# Predictions of a model fitted to DFT for materials that may not exist

Within ML-DFT (r2SCAN), monoclinic Sc8SbGa2 (C2/m, monoclinic) is found to have an optical reflectivity R at 633 nm of 52.2 %.

Within ML-DFT (r2SCAN), BaCuZn (Cmmm) is found to have an optical reflectivity R at 633 nm of 64.2 %.

orthorhombic HfTa2Ti2B6 (Cmmm, orthorhombic) was studied in ML-DFT (r2SCAN), where its optical reflectivity R at 633 nm equals 50.2 %.

Within ML-DFT (r2SCAN), Ti4Pd2ZnIn (R-3m) is found to have an optical reflectivity R at 633 nm of 50.4 %.

Within ML-DFT (r2SCAN), trigonal Al2Nb3TiO2 (P3m1, trigonal) is found to have an optical reflectivity R at 633 nm of 55.2 %.

hexagonal Sc5Ba (P6/mmm, hexagonal) was studied in ML-DFT (r2SCAN), where its optical reflectivity R at 633 nm equals 55.1 %.

Within ML-DFT (r2SCAN), monoclinic Tc3NaSb2 (C2/m, monoclinic) is found to have an optical reflectivity R at 633 nm of 46.4 %.

tetragonal Sn3PtIr4La2 (P-4m2, tetragonal) was studied in ML-DFT (r2SCAN), where its optical reflectivity R at 633 nm equals 52.7 %.